Estimates, from a fitted model

ML-estimated elastic constant c33 [GPa]:
Tl0.75Hg0.25 is 53
Ti3Sn is 217
Hf0.94B0.06 is 185
BRhO3 is 250
TiBi2 is 134
Rb3TmV2O8 is 100
Co2CO4 is 212
CeMn5Si2Ge3 is 236